formula; symmetry; theory; formation enthalpy with spin-orbit coupling [eV/atom]
Ca₄Zn₃Al; R3̄m, rhombohedral; ML-r²SCAN; -0.27
H₂Ni₅Pt₅; C2/m, monoclinic; ML-r²SCAN; -0.04
HfZrTe₂S₂; P6₃mc, hexagonal; ML-r2SCAN+rVV10; -1.43
Sr₂Ca₃Mo₁₅O₄₀; P2₁/m, monoclinic; ML-r²SCAN; -2.35
AlIr₂Ta; Pnna, orthorhombic; ML-r²SCAN; -0.76
BaSe3O7; P21/c; ML-r²SCAN; -1.40
Cu10MnFe4Sn5S20; I-42m; ML-r²SCAN; -0.49
BiBO3; R3m; ML-r²SCAN; -1.89